According to ML-r²SCAN+rVV10, Au(001) on TaC(110) (rock salt structure) (remark: this method failed a lab check) has a work of separation of 3.03 J/m².

According to ML-r²SCAN+rVV10, a platinum(111) coating on fluorite-structured lead fluoride (110) (remark: this method failed a lab check) has a work of separation of 0.67 J/m².

At the ML-r²SCAN+rVV10 level, Re(0001) on ReO3(110) (rhenium trioxide structure) (remark: this method failed a lab check) shows a work of separation of 1.76 J/m².

According to ML-r²SCAN+rVV10, a zinc(0001) coating on hafnium oxide (110) (polar orthorhombic hafnia type) (remark: this method failed a lab check) has a work of separation of 0.99 J/m².

At the ML-r²SCAN+rVV10 level, a cadmium(0001) coating on rock salt-structured potassium chloride (001) (remark: this method failed a lab check) shows a work of separation of 0.27 J/m².

At the ML-r²SCAN+rVV10 level, a cerium(001) coating on rock salt-structured magnesium oxide (001) (remark: this method failed a lab check) shows a work of separation of 0.78 J/m².

According to ML-r²SCAN+rVV10, a titanium nitride (001) coating on rhenium diboride-structured rhenium diboride (101̄0) (remark: this method failed a lab check) has a work of separation of 2.53 J/m².

According to ML-r²SCAN+rVV10, NiAl(110) on Al2SiO5(001) (andalusite structure) (remark: this method failed a lab check) has a work of separation of 0.91 J/m².

At the ML-r²SCAN+rVV10 level, a platinum(111) coating on carbon(110) (diamond type) (remark: this method failed a lab check) shows a work of separation of 4.37 J/m².

According to ML-r²SCAN+rVV10, a bismuth(0001) coating on ruthenium diboride-structured osmium diboride (210) (remark: this method failed a lab check) has a work of separation of 1.16 J/m².

At the ML-r²SCAN+rVV10 level, a lead(111) coating on delafossite-structured PdCoO₂(011̄2) (remark: this method failed a lab check) shows a work of separation of 1.26 J/m².

At the ML-r²SCAN+rVV10 level, a cobalt aluminide (110) coating on matlockite-structured lanthanum oxychloride (001) (remark: this method failed a lab check) shows a work of separation of 0.35 J/m².

According to ML-r²SCAN+rVV10, a CuPd(110) coating on tantalum nitride (101̄0) (tungsten carbide type) (remark: this method failed a lab check) has a work of separation of 2.29 J/m².

At the ML-r²SCAN+rVV10 level, an indium(101) coating on C-terminated antiperovskite-structured Ti₃AlC(001) (remark: this method failed a lab check) shows a work of separation of 1.82 J/m².

At the ML-r²SCAN+rVV10 level, a copper(001) coating on rock salt-structured potassium bromide (001) (remark: this method failed a lab check) shows a work of separation of 0.43 J/m².

According to ML-r²SCAN+rVV10, a nickel monoaluminide (110) coating on rutile-structured zinc fluoride (110) (remark: this method failed a lab check) has a work of separation of 0.74 J/m².

At the ML-r²SCAN+rVV10 level, a niobium(110) coating on CrB-structured vanadium monoboride (111) (remark: this method failed a lab check) shows a work of separation of 5.00 J/m².

At the ML-r²SCAN+rVV10 level, Sn(100) on NaCl(001) (rock salt structure) (remark: this method failed a lab check) shows a work of separation of 0.25 J/m².

At the ML-r²SCAN+rVV10 level, Mo(110) on Pt2Si(112) (ThH2 structure) (remark: this method failed a lab check) shows a work of separation of 4.24 J/m².

At the ML-r²SCAN+rVV10 level, a copper(001) coating on anti-rutile-structured dititanium nitride (111) (remark: this method failed a lab check) shows a work of separation of 2.86 J/m².

At the ML-r²SCAN+rVV10 level, a beryllium(0001) coating on zircon-structured zirconium silicate (101) (remark: this method failed a lab check) shows a work of separation of 1.05 J/m².

At the ML-r²SCAN+rVV10 level, a cobalt(0001) coating on silicon nitride (101̄0) (β-silicon nitride type) (remark: this method failed a lab check) shows a work of separation of 2.53 J/m².

According to ML-r²SCAN+rVV10, a copper(111) coating on Si-terminated W5Si3-structured pentamolybdenum trisilicide (110) (remark: this method failed a lab check) has a work of separation of 3.06 J/m².

According to ML-r²SCAN+rVV10, a thallium(0001) coating on orthorhombic perovskite-structured lanthanum scandate (001) (remark: this method failed a lab check) has a work of separation of 0.58 J/m².